Approximate values from a learned model for known or invented materials (not simulated directly)

[an ML model of a dielectric-dependent hybrid + spin-orbit coupling] CaZr0.5Ge0.5O3–BaSnO3 heterointerface, (001) orientation, at the in-plane lattice constant of LaScO3 (remark: this method failed a lab check): hole barrier from the first layer into the second = 0.23 eV
[an ML model of a dielectric-dependent hybrid + spin-orbit coupling] β-AlGaO3–β-Ga2O3 heterointerface, (001) orientation, at the in-plane lattice constant of β-AlIn0.25Ga0.75O3 (remark: this method failed a lab check): hole barrier from the first layer into the second = -0.10 eV
[an ML model of a dielectric-dependent hybrid + spin-orbit coupling] LaGa0.25Y0.75O3–K0.5Ag0.5Ta0.25Nb0.75O3 heterointerface, (001) orientation, at the in-plane lattice constant of KNbO3 (remark: this method failed a lab check): hole barrier from the first layer into the second = -0.36 eV
[an ML model of a dielectric-dependent hybrid + spin-orbit coupling] YGa0.25Lu0.75O3–Ba0.5Sr0.5Zr0.25Sn0.75O3 heterointerface, (001) orientation, at the in-plane lattice constant of KTaO3 (remark: this method failed a lab check): hole barrier from the first layer into the second = 1.08 eV
[an ML model of a dielectric-dependent hybrid + spin-orbit coupling] KNbO3–PbZr0.5Ti0.5O3 heterointerface, (001) orientation, at the in-plane lattice constant of Ba0.5Ca0.5HfO3 (remark: this method failed a lab check): hole barrier from the first layer into the second = -0.59 eV
[an ML model of a dielectric-dependent hybrid + spin-orbit coupling] Ba0.5Sr0.5ZrO3–Ba0.5Sr0.5HfO3 heterointerface, (001) orientation, at the in-plane lattice constant of BaSn0.5Ti0.5O3 (remark: this method failed a lab check): hole barrier from the first layer into the second = 0.03 eV
[an ML model of a dielectric-dependent hybrid + spin-orbit coupling] β-AlGaO3–β-AlIn0.25Ga0.75O3 heterointerface, (001) orientation, at the in-plane lattice constant of β-Al0.75In0.25GaO3 (remark: this method failed a lab check): hole barrier from the first layer into the second = 0.03 eV
[an ML model of a dielectric-dependent hybrid + spin-orbit coupling] β-Al0.5Ga1.5O3–β-Al0.5In0.25Ga1.25O3 heterointerface, (010) orientation, at the in-plane lattice constant of β-Al0.75In0.25GaO3 (remark: this method failed a lab check): hole barrier from the first layer into the second = -0.03 eV
[an ML model of a dielectric-dependent hybrid + spin-orbit coupling] PbZr0.25Ti0.75O3/KNbO3 on KTaO3(001) (remark: this method failed a lab check): hole barrier from the first layer into the second = 0.85 eV
[an ML model of a dielectric-dependent hybrid + spin-orbit coupling] LaScO3–SrSnO3 heterointerface, (001) orientation, at the in-plane lattice constant of SrTiO3 (remark: this method failed a lab check): hole barrier from the first layer into the second = 0.83 eV
[an ML model of a dielectric-dependent hybrid + spin-orbit coupling] β-Al0.75In0.5Ga0.75O3–β-Ga2O3 heterointerface, (010) orientation, at the in-plane lattice constant of β-Al0.25In0.5Ga1.25O3 (remark: this method failed a lab check): hole barrier from the first layer into the second = -0.04 eV
[an ML model of a dielectric-dependent hybrid + spin-orbit coupling] BaZrO3–Ba0.5Pb0.5HfO3 heterointerface, (001) orientation, at the in-plane lattice constant of PbZrO3 (remark: this method failed a lab check): hole barrier from the first layer into the second = -0.75 eV